Machine-learning estimates, not calculations

formula  space group  system  theory  remark  result
wurtzite AlN  P63mc  substitutional Ti on the Al site next to one Mo atom in place of a host Al atom  ML-HSE06  shallow levels aren't counted  energy of the +2/+1 transition above the valence band top 2.66 eV
HfO2  -  vacancy-mediated Br_O (V_O partner) with charge +1, polar orthorhombic  estimated r2SCAN  -  kinetic barrier to long-range diffusion 2.92 eV
litharge-type SnO  -  Mg_Sn substitution beside a Br atom occupying an O site  ML-predicted HSE06  shallow levels aren't counted  E(+1/-1) − E_VBM 0.18 eV
monoclinic ZrO2  -  nearest-neighbor pair of an extra, interstitial manganese atom and magnesium substituting for zirconium  surrogate HSE06  -  charge-conserving binding energy for Mg_Zr(-2) + Mn_i(-1) → Mg_Zr–Mn_i(-3) 0.01 eV
Al2O3  R-3c  Te migration by the vacancy mechanism, corundum, on O's site, paired with a vacancy of O, charge +1  ML-predicted r2SCAN  -  hopping barrier for long-range diffusion 4.27 eV
germanium  -  P on Ge's site next to interstitial C  ML-estimated HSE06  -  reaction energy gain for P_Ge(+1) + C_i(-1) + e⁻ → P_Ge–C_i(-1) 1 eV
TiSi2  -  O substituting Si and migrating via a Si vacancy, C54  surrogate r2SCAN  -  kinetic barrier to long-range diffusion 1.06 eV
C  Fd-3m  B_C-I_C complex  ML-estimated HSE06  -  reaction energy gain for B_C(-1) + I_C(+1) → B_C–I_C(0) 1.99 eV
bixbyite In2O3  -  Nb on In's site next to interstitial Na  surrogate HSE06  -  reaction energy gain for Nb_In(+2) + Na_i(+1) → Nb_In–Na_i(+3) -0.62 eV
wurtzite GaN  -  Si_Ga-W_Ga pair  estimated HSE06  shallow levels aren't counted  ε(+3/+2) above the valence band maximum 1.42 eV
SiO2  P3221  Te_O with a neighbouring V_O in charge state +1, α-quartz  estimated r2SCAN  -  kinetic barrier to long-range diffusion 4.44 eV
zinc-blende GaAs  -  Hf_Ga-Si_Ga pair  estimated HSE06  -  binding energy (positive if they attract) (Hf_Ga(+1) + Si_Ga(+1) + e⁻ → Hf_Ga–Si_Ga(+1)) -0.24 eV
4H-silicon carbide  -  Se-on-Si substitution adjacent to a vanadium-on-C substitution  surrogate HSE06  shallow levels aren't counted  transition level ε(2+/3+) measured down from the CBM 2.5 eV
diamond cubic Si  Fd-3m  1NN complex of one Cl atom in an interstitial position with one Ag atom in place of a host Si atom  ML-estimated HSE06  -  complex binding energy with E_F at the conduction band's bottom 1.42 eV
HfZrO4  Pc  Mg_Hf-O_i pair, an ordered alloy  estimated HSE06  shallow levels aren't counted  charge transition level (0/-2) below the conduction band minimum 3.95 eV
ZnO  P63mc  interstitial Cr atoms, q = +2, wurtzite  surrogate r2SCAN  -  activation energy for migration 0.89 eV
β-Ga2O3  -  nearest-neighbor pair of interstitial Fe and Sr in place of one Ga atom  ML-HSE06  shallow levels aren't counted  0/-1 transition level relative to the CBM (downward) 0.13 eV
zinc-blende GaP  -  interstitially diffusing Pd in the +2 charge state  ML-estimated HSE06  -  activation energy for migration 0.8 eV
BeO  P63mc  Sc(i) in charge state +3, wurtzite  ML-estimated r2SCAN  -  hopping barrier for long-range diffusion 1.93 eV
zinc-blende ZnS  -  Ga_Zn-V_Zn complex  estimated HSE06  shallow levels aren't counted  location of ε(+1/-1) above the valence band edge 0.59 eV
zinc-blende SiGe  -  Ge monovacancy directly beside one In atom in place of a host Ge atom, an ordered alloy  estimated HSE06  -  binding energy (positive if they attract) (In_Ge(-1) + v_Ge(-2) → In_Ge–v_Ge(-3)) 0.12 eV
β-Si3N4  -  first-neighbour pair formed by a single Si vacancy and a single N vacancy  ML-estimated HSE06  shallow levels aren't counted  transition level above valence band (+1/0) 0.93 eV
zinc-blende InP  -  Bi(i)(-1)  ML-predicted HSE06  -  migration enthalpy 1.09 eV
bixbyite Y2O3  -  Si_Y-Zn_Y complex  estimated HSE06  shallow levels aren't counted  +1/0 charge-state transition energy above the VBM 1.2 eV